Task: estimate the ML-r2SCAN meta-GGA result for Li₂HgGeSeS₃ (Cm).
Answer: CBM effective mass 0.3 mₑ

Task: estimate the ML-r2SCAN meta-GGA result for Sr6YVNi2Sn2Pb3 (P21/c).
Answer: CBM effective mass 1.4 mₑ

Q: What does ML-r2SCAN meta-GGA give for Co2AgP2O7 (C2/c)?
A: The CBM effective mass is 5 mₑ.

Task: estimate the ML-r2SCAN+rVV10 result for GeMoO₅ (P2₁/c).
Answer: CBM effective mass 1.2 mₑ

Task: estimate the ML-r2SCAN+rVV10 result for ScUP2S8 (P212121).
Answer: CBM effective mass 14 mₑ

Task: estimate the ML-r2SCAN meta-GGA result for potassium manganese hydride (K₃MnH₈) (I4̄2m).
Answer: CBM effective mass 2.1 mₑ

Q: What does ML-r2SCAN+rVV10 give for SrCaY2Sc2Se4S4 (P-1)?
A: The CBM effective mass is 0.7 mₑ.

Task: estimate the ML-r2SCAN+U+rVV10 result for K₅NaLiFeCoCl₁₂ (P3̄m1).
Answer: CBM effective mass 26 mₑ